Surrogate-model predictions

Calculations on a monoclinic Cu2SnS3(010)/orthorhombic YAlO3(001) junction with ML-r2SCAN+rVV10 yield a work of separation of 1.37 J/m2.